Crystal & Functional & Remark & ε(0) \\
\hline
amorphous Si77Sn18Ca5 oxide & ML-DFT (r2SCAN) & a learned potential made the glass & 5.5 \\
amorphous Ge30As22Se48 & ML-DFT (r2SCAN) & a learned potential made the glass & 12 \\
48.9SnO$_2$-27.7ZnO-17ZrO$_2$-6.4Ta$_2$O$_5$ glass (mol%) & ML-DFT (r2SCAN) & a learned potential made the glass & 17 \\
Si$_{0.94}$Ti$_{0.06}$O$_{0.461}$N$_{1.026}$ glass & ML-DFT (r2SCAN) & a learned potential made the glass & 8 \\
Ta$_{49}$H$_{51}$ glass (1.704 g/cc) & ML-DFT (r2SCAN) & a learned potential made the glass & 14 \\
Hf$_{0.49}$Si$_{0.34}$Al$_{0.17}$O$_{1.641}$N$_{0.182}$ glass & ML-DFT (r2SCAN) & a learned potential made the glass & 12 \\
amorphous Si68Sr14Zr14Al4 oxide & ML-DFT (r2SCAN) & a learned potential made the glass & 6.9 \\
40.8Ta$_2$O$_5$-59.2MgO glass (mol%) & ML-DFT (r2SCAN) & a learned potential made the glass & 16 \\
amorphous La38Si36Al26 oxide & ML-DFT (r2SCAN) & a learned potential made the glass & 13 \\
amorphous Hf87Na9Al4 oxide & ML-DFT (r2SCAN) & a learned potential made the glass & 18 \\
53.2MgO-30.9SiO$_2$-6.4Ta$_2$O$_5$-9.6TiO$_2$ glass (mol%) & ML-DFT (r2SCAN) & a learned potential made the glass & 10 \\
68.2HfO$_2$-15.6La$_2$O$_3$-16.2ZrO$_2$ glass (mol%) & ML-DFT (r2SCAN) & a learned potential made the glass & 22 \\
48.1Al$_2$O$_3$-29.6TiO$_2$-22.2BaO glass (mol%) & ML-DFT (r2SCAN) & a learned potential made the glass & 11 \\
74.5WO$_3$-19.1BaO-6.4B$_2$O$_3$ glass (mol%) & ML-DFT (r2SCAN) & a learned potential made the glass & 10 \\
Si$_{0.64}$Al$_{0.22}$B$_{0.14}$O$_{0.746}$N$_{0.716}$ glass & ML-DFT (r2SCAN) & a learned potential made the glass & 6.7 \\
As$_{45}$Sb$_{18}$Se$_{37}$ glass & ML-DFT (r2SCAN) & a learned potential made the glass & 18 \\
Te$_{13}$Ge$_4$As$_5$Se$_{78}$ glass & ML-DFT (r2SCAN) & a learned potential made the glass & 12 \\
79.5TiO$_2$-12La$_2$O$_3$-8.4Ta$_2$O$_5$ glass (mol%) & ML-DFT (r2SCAN) & a learned potential made the glass & 28 \\
amorphous Si87N13 at 2.424 g/cm³ & ML-DFT (r2SCAN) & a learned potential made the glass & 17 \\
amorphous Si70Ca30 oxynitride with 33% N & ML-DFT (r2SCAN) & a learned potential made the glass & 9 \\
57SiO$_2$-21.2Ta$_2$O$_5$-21.8TeO$_2$ glass (mol%) & ML-DFT (r2SCAN) & a learned potential made the glass & 10 \\
amorphous Al54Si24B14Ca8 oxide & ML-DFT (r2SCAN) & a learned potential made the glass & 6.7 \\
amorphous Ge27Si21Se52 & ML-DFT (r2SCAN) & a learned potential made the glass & 12 \\
Si$_{51}$H$_{24}$Ta$_{16}$Zr$_9$ glass (2.540 g/cc) & ML-DFT (r2SCAN) & a learned potential made the glass & 18 \\